Compound; Method; Remark; n-SBH [eV]
Hf₂Ga/F-terminated diamond(100) interface; ML-r²SCAN with HSE06 band edges; this method failed a lab check; 0.53
V₃Sn/BAs(110) interface; ML-r²SCAN with HSE06 band edges; this method failed a lab check; 1.36
LaRh₃/CdTe(110) interface; ML-r²SCAN with HSE06 band edges; this method failed a lab check; -0.11
ZrSi₂/ZnO(101̄0) interface; ML-r²SCAN with HSE06 band edges; this method failed a lab check; -0.27